Note: every value here is a machine-learned estimate of the named method's result; none was calculated or measured. Some random noise has been added.

The short answer is that the surrogate HSE binding energy (neutral pair relative to its separate neutral parts, positive if bound) for a complex of a vacant Mo site and the Mo vacancy at nearest-neighbour separation in 1L-MoSe₂ is 0.8 eV.
If surrogate HSE is used for the complex formed by an interstitial cobalt atom and an antimony-for-cerium substitution (Co_{i}–Sb_{Ce}) in ceria (CeO2), the resulting binding energy (isolated defects minus complex) for neutral defects is about 2.67 eV.
At the surrogate HSE level, the binding energy (positive if they attract) (between neutral defects) for a vacancy of C next to Li on Si's site in 4H-SiC (P63mc) is about 4.9 eV.
Entry for a defect pair in 1L-MoS₂ with the Mn_Mo substitutional defect next to a vacant S site (remark: all defects neutral): surrogate HSE pairwise binding energy = about 2.4 eV.
In the surrogate HSE description of a pair made of the titanium interstitial and the hydrogen interstitial in 4H-SiC, the complex binding energy for neutral pair from neutral constituents (> 0 is attractive) is 2.2 eV.
With exchange and correlation described by surrogate HSE, the association energy for neutral pair from neutral constituents (> 0 is attractive) for the (Au_i + Ag_Ca) complex in CaF2 (Fm-3m) is 2.24 eV.
For a Ru–B defect pair ($\mathrm{Ru_{i}}$–$\mathrm{B_{Si}}$) in sinoite (disilicon dinitride oxide), surrogate HSE gives the binding energy (positive if they attract) (between neutral defects) as 5.2 eV.
The surrogate HSE functional places the binding energy (positive if they attract) (between neutral defects) for Ca on Zn's site next to Zr on Zn's site in ZnTe (F-43m) at 0.57 eV.
For the association energy for neutral defects (> 0 is attractive) of Fe_i–Au_Cd in CdTe, surrogate HSE yields about 1.4 eV.
